Fm-3m sodium bromide (100) contacted by P6422 tantalum disilicide (0001) by ML-r2SCAN+rVV10 with HSE06 band edges (remark: this method failed a lab check) -> n-type Schottky barrier 1.64 eV